Surrogate-model predictions for possibly hypothetical materials.

Ca2Tc2Ge (C2/c, #15), neutral vacancy on the calcium sublattice (V_{Ca}), Ca-rich conditions by ML-r2SCAN → defect formation enthalpy ΔH_f 2.22 eV
Sc11Sb3O24 (P1, #1), neutral vacancy on the oxygen sublattice (V_{O}), O-rich conditions by ML-r2SCAN → defect formation enthalpy ΔH_f 3.51 eV
ScCu2Mn (Fm-3m), neutral Sc vacancy, Sc-rich by ML-r2SCAN → defect formation enthalpy ΔH_f 1.74 eV
Sc3AlRu2 (P4/mmm, #123), neutral vacancy on the ruthenium sublattice (V_{Ru}), Ru-rich conditions by ML-r2SCAN → defect formation enthalpy ΔH_f 1.71 eV
SrMg2Ni9 (R-3m, #166), neutral vacancy on the strontium sublattice (V_{Sr}), Sr-rich conditions by ML-r2SCAN → defect formation enthalpy ΔH_f 2.60 eV
Sr2Ni2In (C2/c, #15), neutral vacancy on the nickel sublattice (V_{Ni}), Ni-rich conditions by ML-r2SCAN → defect formation enthalpy ΔH_f 0.35 eV
Cr2TiN2H (P-3m1), neutral N vacancy, N-rich by ML-r2SCAN → defect formation enthalpy ΔH_f 2.17 eV
Cd8B5Mg3O24 (Pm-3m), neutral O vacancy, O-rich by ML-r2SCAN → defect formation enthalpy ΔH_f -0.36 eV
ZnGa8Al6 (P-3, #147), neutral vacancy on the aluminum sublattice (V_{Al}), Al-rich conditions by ML-r2SCAN → defect formation enthalpy ΔH_f 0.25 eV
BaCd3Se4 (P-43m, #215), neutral vacancy on the selenium sublattice (V_{Se}), Se-rich conditions by ML-r²SCAN+rVV10 → defect formation enthalpy ΔH_f 2.82 eV
CrFeSi (Pnma, #62), neutral vacancy on the silicon sublattice (V_{Si}), Si-rich conditions by ML-r2SCAN → defect formation enthalpy ΔH_f 3.06 eV
Sc4Si7 (C2/m, #12), neutral vacancy on the silicon sublattice (V_{Si}), Si-rich conditions by ML-r2SCAN → defect formation enthalpy ΔH_f 0.25 eV
MgPt6O12 (P4/n), neutral Pt vacancy, Pt-rich by ML-r2SCAN → defect formation enthalpy ΔH_f 1.94 eV
Ca4Ta2O9 (P21/c), neutral Ta vacancy, Ta-rich by ML-r2SCAN → defect formation enthalpy ΔH_f 15.91 eV
Ba2Ta2ZnSb2O13 (P3, #143), neutral vacancy on the zinc sublattice (V_{Zn}), Zn-rich conditions by ML-r2SCAN → defect formation enthalpy ΔH_f 7.04 eV
TiMn2O4 (I41/amd, #141), neutral vacancy on the manganese sublattice (V_{Mn}), Mn-rich conditions by ML-r²SCAN+U → defect formation enthalpy ΔH_f 3.17 eV
CaPt3Ga2 (P6/mmm), neutral Ga vacancy, Ga-rich by ML-r2SCAN → defect formation enthalpy ΔH_f 1.77 eV
Te2FeGaO6 (P21/c, #14), neutral vacancy on the oxygen sublattice (V_{O}), O-rich conditions by ML-r²SCAN+rVV10 → defect formation enthalpy ΔH_f 3.10 eV
MoZr (I41/amd), neutral Mo vacancy, Mo-rich by ML-r2SCAN → defect formation enthalpy ΔH_f 2.26 eV
HfPt5Si (P4/mmm, #123), neutral vacancy on the platinum sublattice (V_{Pt}), Pt-rich conditions by ML-r2SCAN → defect formation enthalpy ΔH_f 1.58 eV
Al2Ga2Hg2Sb2S11 (Aea2, #41), neutral vacancy on the mercury sublattice (V_{Hg}), Hg-rich conditions by ML-r2SCAN → defect formation enthalpy ΔH_f 2.04 eV
MgZrZn6 (Amm2, #38), neutral vacancy on the magnesium sublattice (V_{Mg}), Mg-rich conditions by ML-r2SCAN → defect formation enthalpy ΔH_f 0.98 eV
Bi5CuS8 (F-43m), neutral Bi vacancy, Bi-rich by ML-r²SCAN+rVV10 → defect formation enthalpy ΔH_f 1.88 eV
GdMgCu (P-62m, #189), neutral vacancy on the copper sublattice (V_{Cu}), Cu-rich conditions by ML-r2SCAN → defect formation enthalpy ΔH_f 0.79 eV